These calculated values have been blurred a little, so none is exact

A Sc_Si center in 4H-silicon carbide (space group P6_3mc, #186) was studied in approximate HSE06 (remark: at or just beyond a band edge in HSE06), where its (+1/0) level relative to the valence band maximum equals 0.1 eV.
C on O's site next to a vacancy of O in monoclinic HfO2 (space group P21/c) was studied in approximate HSE06, where its (+4/0) level relative to the valence band maximum equals 2.68 eV.
Within approximate HSE06, the (C_i + Sb_Si) complex in silicon (Si) is found to have a complex binding energy (energy cost of separating the pair) for neutral pair from neutral constituents of 0.9 eV.